crystal  symmetry  theory  longitudinal sound speed [km/s]
monoclinic Mn3Co2Ge5  No. 12  ML-r2SCAN  5.01
cubic CuIn5S8  No. 216  ML-r2SCAN  4.88
tetragonal Cu8Mg  No. 139  ML-r2SCAN  5.04
trigonal Sr2RhSn6  No. 164  ML-r2SCAN  3.53
orthorhombic Y8In9Sn6Au3  No. 25  ML-r2SCAN  3.76
monoclinic Sn3Ge9Se8S4  No. 6  ML-r2SCAN+rVV10  3.17
tetragonal CsPd2Bi2  No. 139  ML-r2SCAN  2.46
monoclinic C10H14F6N2O4V2  No. 9  ML-r2SCAN+rVV10  4.14